Surrogate-model predictions

Compound, Functional, Remark, Work of separation [J/m²]
cubic ScPt₃(110) with a CrB-type NiB(010) overlayer, ML-estimated r2SCAN+rVV10, -, 4
hexagonal MoN(10-10) with a cubic LaPb₃(100) overlayer, ML-estimated r2SCAN+rVV10, -, 1.9
CoAl(110) on CaO(001) (rock salt structure), ML-estimated r2SCAN+rVV10, this method failed a lab check: a work of adhesion's change between two substrates, 0.9
TaN(10-11) (P-6m2) with a hexagonal WB₂(0001) overlayer, ML-estimated r2SCAN+rVV10, -, 4.9
cubic SrO(100) with a brownmillerite-type Ca₂Al₂O₅(010) overlayer, ML-estimated r2SCAN+rVV10, -, 1.1
Fm-3m Co2MnSi(110) on P6422 TaSi2(10-10), ML-estimated r2SCAN+rVV10, -, 3.5
cubic NaF(100) with a tetragonal Ta₂B(101) overlayer, ML-estimated r2SCAN+rVV10, this method failed a lab check: work of separation, 0.7
cubic ZrRu(111) with a fcc Ag(111) overlayer, ML-estimated r2SCAN+rVV10, -, 2.7
rhombohedral RbDyO₂(10-14) with a cubic Mo₃Si(110) overlayer, ML-estimated r2SCAN+rVV10, this method failed a lab check: work of separation, 1.8
rhombohedral BiAlO₃(11-20) with a cubic Cu₃TaS₄(110) overlayer, ML-estimated r2SCAN+rVV10, -, 1.1
orthorhombic BaSiO₃(001) with a rock-salt GdSb(100) overlayer, ML-estimated r2SCAN+rVV10, this method failed a lab check: work of separation, 1
B2 ErMg(110) with a hexagonal Hf(0001) overlayer, ML-estimated r2SCAN+rVV10, -, 2.8
I-42d CuAlS2(110) on R-3m KPrO2(10-14), ML-estimated r2SCAN+rVV10, -, 0.8
monoclinic As₂Te₃(100) with a cubic ScSe(100) overlayer, ML-estimated r2SCAN+rVV10, this method failed a lab check: work of separation, 0.6
α-BiNbO₄(110) with a bcc Ta(100) overlayer, ML-estimated r2SCAN+rVV10, this method failed a lab check: work of separation, 3.3
monoclinic In₂Ge₂O₇(110) with a hexagonal C(0001) overlayer, ML-estimated r2SCAN+rVV10, this method failed a lab check: work of separation, 0.3